monoclinic Sc2Si2O7 in C2/m, Si/Sc site exchange, charge: 0 by ML-r²SCAN → energy to exchange two nearby atoms 3.80 eV
monoclinic AlV4S8 in C2/m, Al/V site exchange, charge: 0 by ML-r²SCAN → energy to exchange two nearby atoms 0.61 eV
tetragonal Zr3Ge in P42/n, Ge/Zr site exchange, charge: 0 by ML-r²SCAN → energy to exchange two nearby atoms 3.06 eV
tetragonal Ba2Ta5O9 in P4/mmm, Ba/Ta site exchange, charge: 0 by ML-r²SCAN → energy to exchange two nearby atoms 8.18 eV
orthorhombic Ta2Re2C3 in Pmmn, Re/Ta site exchange, charge: 0 by ML-r²SCAN → energy to exchange two nearby atoms 2.02 eV
monoclinic LuGaHfO5 in P2/m, Ga/Lu site exchange, charge: 0 by ML-r²SCAN → energy to exchange two nearby atoms 2.06 eV
orthorhombic Sc2GeAl3 in C2221, Ge/Al site exchange, charge: 0 by ML-r²SCAN → energy to exchange two nearby atoms 0.49 eV
monoclinic C6H9GdO9 in P21, Gd/H site exchange, charge: 0 by ML-r²SCAN → energy to exchange two nearby atoms 4.09 eV
orthorhombic Ca3AlSb3 in Cmce, Al/Ca site exchange, charge: 0 by ML-r2SCAN+rVV10 → energy to exchange two nearby atoms 2.51 eV
NaV4SnO11 in C2/c, Sn and V on each other's sites, charge: 0 by ML-r2SCAN+U → energy to exchange two nearby atoms 1.17 eV
monoclinic Y2MoO6 in C2/c, Y/Mo site exchange, charge: 0 by ML-r²SCAN → energy to exchange two nearby atoms 2.73 eV
orthorhombic Ag2GeTe3 in Imm2, Ag/Ge site exchange, charge: 0 by ML-r2SCAN+rVV10 → energy to exchange two nearby atoms 0.93 eV
tetragonal PbZrO4 in I41md, Pb/Zr site exchange, charge: 0 by ML-r²SCAN → energy to exchange two nearby atoms -0.03 eV
Sr2CaZr in P4/mmm, Ca and Sr on each other's sites, charge: 0 by ML-r²SCAN → energy to exchange two nearby atoms -0.03 eV
hexagonal Nb5Fe3C in P63/mcm, Fe/Nb site exchange, charge: 0 by ML-r²SCAN → energy to exchange two nearby atoms 1.11 eV
tetragonal VWPd4 in P4/mmm, W/V site exchange, charge: 0 by ML-r²SCAN → energy to exchange two nearby atoms 0.03 eV
orthorhombic VCoP in Pnma, Co/V site exchange, charge: 0 by ML-r²SCAN → energy to exchange two nearby atoms 2.62 eV
BaSrPtGa in R3m, Pt and Sr on each other's sites, charge: 0 by ML-r²SCAN → energy to exchange two nearby atoms 2.99 eV
V4FeRu3 in Pmmm, Ru and Fe on each other's sites, charge: 0 by ML-r²SCAN → energy to exchange two nearby atoms -0.23 eV
triclinic Ge2MoO7 in P1, Mo/Ge site exchange, charge: 0 by ML-r²SCAN → energy to exchange two nearby atoms 1.25 eV
PdAsSe in P213, As and Pd on each other's sites, charge: 0 by ML-r²SCAN → energy to exchange two nearby atoms 2.21 eV
monoclinic Sb2Te3 in C2/m, Sb/Te site exchange, charge: 0 by ML-r2SCAN+rVV10 → energy to exchange two nearby atoms 0.84 eV
tetragonal Sc3PdTe4 in P4/mmm, Sc/Pd site exchange, charge: 0 by ML-r2SCAN+rVV10 → energy to exchange two nearby atoms 0.91 eV
rhombohedral Al6C3N2 in R-3m, C/N site exchange, charge: 0 by ML-r²SCAN → energy to exchange two nearby atoms -0.98 eV